Approximate values: calculated results with some random noise added.

Using approximate HSE06 with spin–orbit coupling, we find that the VBO (first layer − the second layer) for the InAs1−xSbx (x = 0.3125)–AlxGa1−xSb (x = 0.5625) heterointerface on InAs0.6875Sb0.3125(001) (remark: a layer has next to no gap) is about -0.03 eV.
Property: E_m along [0 0 1]; system: interstitial vanadium diffusion in corundum Al2O3 (q = +2, unpaired electrons: 3); approximate r2SCAN value: about 3.52 eV.
In approximate r2SCAN, the dopant energy at the interface relative to that in bulk InP associated with O in place of As or P at the interface of In0.5Al0.5As on InP(001) (1.43×10¹⁴ per cm²) is about -0.3 eV.
As for the Fddd Sc2S3 (001)/Fm-3m Ar (110) interface, the CBO (film − the substrate) with approximate r2SCAN+rVV10 with HSE06 band edges comes out at -2.59 eV.
The approximate HSE06 result for the binding energy of the complex for neutral pair from neutral constituents (energy cost of separating the pair) of Cl_C–Si_C in 4H-SiC is about -0.3 eV.
Note that the approximate r2SCAN segregation energy from bulk Ge for interstitial fluorine at the interface of Si0.5Ge0.5 grown on (001)-oriented germanium (sheet concentration of 0.78×10¹⁴ atoms/cm²) (remark: the alloy is an ordered stand-in) is about -0.3 eV.
